Estimated by a model fitted to DFT

formula; functional; remark; W_sep [J/m2]
Fd-3m C(110) on Pnma YScO3(100); surrogate r²SCAN+rVV10; -; 1.34
P63/mmc PdTe(10-11) on Fm-3m AgBr(111); surrogate r²SCAN+rVV10; this method failed a lab check: work of separation; 0.77
Pmmn RuB₂(001)/Pbca ZnAs(100); surrogate r²SCAN+rVV10; this method failed a lab check: work of separation; 2.39
Fd3̄m LaNi₂(110)/P6̄m2 MoC(101̄0); surrogate r²SCAN+rVV10; -; 4.1
Im3̄m Na(100)/F4̄3m ScNiSb(110); surrogate r²SCAN+rVV10; this method failed a lab check: work of separation; 1.08
film of La(111) on Li₂CO₃(001); surrogate r²SCAN+rVV10; this method failed a lab check: a work of adhesion's change between two substrates; 0.53
P6₃/mmc Co(0001)/P2₁/m NbSe₃(001); surrogate r²SCAN+rVV10; -; 1.84
P6̄m2 ZrTe(112̄0)/P4/nmm Ta₂Se(001); surrogate r²SCAN+rVV10; -; 0.59
P2₁/c Bi₂O₃(101̄)/Pm3̄m SrTiO₃(100); surrogate r²SCAN+rVV10; -; 1
Al(111) on Ta2Si(112) (CuAl2 structure); surrogate r²SCAN+rVV10; this method has passed no lab check, and failed one on pairs that react; 3.01
film of Li(110) on Ta-terminated TaB₂(0001); surrogate r²SCAN+rVV10; this method has passed no lab check, and failed one on pairs that react; 2.42
Pbca ZnSb(010)/F4̄3m InP(110); surrogate r²SCAN+rVV10; -; 0.9
Fm3̄m ScSe(100)/I4₁md TaP(101); surrogate r²SCAN+rVV10; -; 2.2
Fm3̄m Ca(111)/Pnma TaVO₅(010); surrogate r²SCAN+rVV10; this method failed a lab check: work of separation; 2.5
P6₃/mmc Tc(101̄0)/P3̄m1 HfS₂(0001); surrogate r²SCAN+rVV10; this method failed a lab check: work of separation; 1.62
R3̄m RbLaS₂(101̄4)/Pmc2₁ ScAlN₂(100) [wurtzite (11-20)]; surrogate r²SCAN+rVV10; -; 0.87